Estimated by a model fitted to DFT

When a native oxygen interstitial paired with interstitial copper in monoclinic hafnium dioxide is calculated with surrogate hybrid DFT (HSE06) (remark: shallow levels aren't counted), the (-1/-3) defect level above the top of the valence band is 5.25 eV. When scandium on the beryllium site paired with scandium on the beryllium site in wurtzite beryllium monoxide is calculated with ML-hybrid DFT (HSE06), the E_bind for Fermi energy at the valence band edge (> 0 is attractive) is -0.66 eV. We ran ML-predicted hybrid DFT (HSE06) on Cl on O's site next to Mg on Ti's site in rutile TiO2 (P42/mnm) (remark: shallow levels aren't counted) and found that its (+3/+1) defect level above the top of the valence band is 0.47 eV. When iron on the gallium site paired with aluminum on the gallium site in β-gallia is calculated with estimated hybrid DFT (HSE06), the E_bind for Al_Ga (q = 0) + Fe_Ga (q = +1) → (Al_Ga–Fe_Ga) (q = +1) (> 0 is attractive) is 0.03 eV. When Nb on Si's site next to Si on N's site in β-Si3N4 (P63/m) is calculated with ML-estimated hybrid DFT (HSE06), the E_bind for Nb_Si (q = +1) + Si_N (q = +2) → (Nb_Si–Si_N) (q = +3) (> 0 is attractive) is 0.74 eV. When interstitial F next to interstitial N in bixbyite In2O3 (Ia-3) is calculated with ML-hybrid DFT (HSE06), the E_bind for F_i (q = -1) + N_i (q = +1) → (F_i–N_i) (q = 0) (> 0 is attractive) is 0.84 eV. When a substitutional selenium dopant paired with a substitutional aluminum dopant in germanium (Ge) is calculated with ML-hybrid DFT (HSE06), the E_bind for Al_Ge (q = -1) + Se_Ge (q = +2) → (Al_Ge–Se_Ge) (q = +1) (> 0 is attractive) is 1 eV. When phosphorus on the silicon site paired with iron on the silicon site in alpha-quartz silicon(IV) oxide is calculated with estimated hybrid DFT (HSE06), the E_bind for neutral defects (> 0 is attractive) is 5.52 eV. We ran surrogate hybrid DFT (HSE06) on Cd on Ga's site next to interstitial N in wurtzite GaN (P63mc) and found that its E_bind for Cd_Ga (q = -1) + N_i (q = 0) → (Cd_Ga–N_i) (q = -1) (> 0 is attractive) is 0.18 eV. When Sn_i migration in zinc(II) sulfide (ZnS) (F-43m, No. 216) (zinc-blende, q=+4) is calculated with ML-DFT (r2SCAN), the migration barrier is 1.76 eV. We ran ML-predicted hybrid DFT (HSE06) on C on O's site next to interstitial H in alpha-quartz GeO2 (P3121) (remark: shallow levels aren't counted) and found that its (+1/0) defect level above the top of the valence band is 2.22 eV. When a substitutional tin dopant paired with a substitutional silicon dopant in carbon (C) (Fd-3m, No. 227) is calculated with surrogate hybrid DFT (HSE06), the E_bind for Si_C (q = 0) + Sn_C (q = 0) + h⁺ → (Si_C–Sn_C) (q = +1) (> 0 is attractive) is -2 eV.